Estimates for ideal, clean interfaces

Pnma ScAlO3(001) on Cc Cu2GeS3(010) by ML-r2SCAN+rVV10 → interface separation energy 1.39 J m-2
Pt<sub>2</sub>Ge<sub>3</sub> (201)/Pt<sub>2</sub>Si (112) by ML-r2SCAN+rVV10 → interface separation energy 2.4 J m-2
Pnma IrSi(010) on C2/m Pt3Si(110) by ML-r2SCAN+rVV10 → interface separation energy 3.57 J m-2
Fm-3m LaBi(100) on P4132 Mo3Al2C(110) by ML-r2SCAN+rVV10 → interface separation energy 1.91 J m-2
Pm-3m SrTl(100) on P4mm BaTiO3(100) by ML-r2SCAN+rVV10 (remark: this method failed a lab check: work of separation) → interface separation energy 2.81 J m-2
P4/mmm TiAl(101) on Fm-3m Rb2S(110) by ML-r2SCAN+rVV10 (remark: this method failed a lab check: work of separation) → interface separation energy 0.88 J m-2
TiGa<sub>3</sub> (112)/MoP<sub>2</sub> (010) by ML-r2SCAN+rVV10 → interface separation energy 1.88 J m-2
Mo<sub>3</sub>B<sub>2</sub> (100)/AlB<sub>2</sub> (10-12) by ML-r2SCAN+rVV10 → interface separation energy 4.73 J m-2
R-3m RbDyS2(10-11) on Pmn21 Cu3PSe4(110) by ML-r2SCAN+rVV10 → interface separation energy 0.53 J m-2
Cmcm YSi(111) on P-3m1 CaO2H2(0001) by ML-r2SCAN+rVV10 (remark: this method failed a lab check: work of separation) → interface separation energy 0.65 J m-2
Fm-3m Al(110) on Imma BaPbO3(100) by ML-r2SCAN+rVV10 (remark: this method failed a lab check: work of separation) → interface separation energy 4.13 J m-2
Im-3m Li(100) on Fm-3m Cs2PtCl6(110) by ML-r2SCAN+rVV10 (remark: this method failed a lab check: work of separation) → interface separation energy 1.36 J m-2
RuO<sub>2</sub> (100)/BeO (11-20) by ML-r2SCAN+rVV10 (remark: this method failed a lab check: work of separation) → interface separation energy 0.4 J m-2
MgSiN<sub>2</sub> (100)/Te<sub>3</sub>SeO<sub>8</sub> (001) by ML-r2SCAN+rVV10 → interface separation energy 1.14 J m-2
Nb<sub>2</sub>O<sub>5</sub> (100)/Te<sub>2</sub>O<sub>5</sub> (001) by ML-r2SCAN+rVV10 → interface separation energy 1.18 J m-2
WSe<sub>2</sub> (0001)/BaBr<sub>2</sub> (001) by ML-r2SCAN+rVV10 → interface separation energy 0.28 J m-2